Estimates, from a fitted model

For each compound: ML-estimated fundamental band gap [eV]; ML-estimated hardness [GPa]; ML-estimated incompressibility [GPa]
In0.032Ag0.288Sb2Se3, 0.93, 1.0, 32.9
Cs2NbAuSe4, 1.98, 1.0, 16.7
KAg2SbTe4 (I-42m, no. 121), 0.73, 0.9, 25.2
K4Mg0.7Cd0.3Cl6 (R-3c, no. 167), 6.46, 0.45, 19.1
ZnGa2WSe5S, 1.88, 3.4, 42.3
Sb1.84Sn0.16S3, 1.58, 1.0, 27.3
RbHSe, 3.63, 0.74, 13.8
C0.6N0.4, 4.59, 8.0, 24.4
SrZnTe4Ge, 0.91, 1.8, 27.6
TlCuSnSe3, 0.94, 1.3, 29.4
NaLuZnS3, 3.27, 2.3, 45.3
Zn0.4Ca0.7Ga1.8Ge0.1O4 (Fd-3m, no. 227), 4.56, 8, 131
Cu3FeO4, 1.51, 4.8, 134
Eu4Ti(SeO)4, 0.85, 4.2, 90
BeCu2SnS4, 1.73, 4.0, 80
Sm1.4Gd0.6Ti2S2O5, 1.86, 6.3, 120
ZnCu2Sn0.29Ge0.71S4 (I-4, no. 82), 1.92, 3.8, 80
Ag2SrO2, 2.78, 2.5, 77
Se0.99O0.01, 1.92, 0.56, 14.4
KCdGeO3F (P-6m2, no. 187), 4.47, 3.2, 67
Cs2NaEuI6, 1.96, 0.73, 12.5
Ta2BiH2ClO10, 3.51, 3.9, 63
Sr2BeAs2, 1.42, 4.2, 49.7
Li11Zn2Sb5, 1.16, 2.8, 31.3